Estimates, from a fitted model

Q: What is the ML-estimated highest phonon frequency ω_max of In0.3Si2.7Ru2?
A: 477 cm^-1.